BaBiO3(111) (C2/m) with a Hf3Ge2(100) (P4/mbm) overlayer was studied in ML-r²SCAN+rVV10 (remark: this method failed a lab check), where its work of separation equals 4.43 J/m². Within ML-DFT-HSE06, O vacancy in CsB4O6 (space group P-3) (remark: further charges may be stable) is found to have a transition level above valence band (+1/0) of 2.03 eV. Within ML-r²SCAN+rVV10 with HSE06 band edges, a Ba2In2O5(100) (Ima2)/ScAlN2(110) (Pmc2_1) [wurtzite (10-10)] stack, coincidence cell 4 is found to have a valence offset (film less substrate) of 0.26 eV. Within ML-DFT-r2SCAN, a (100)-oriented Na2Ge2Se5 surface (space group No. 61) is found to have an ionization energy of 5.52 eV.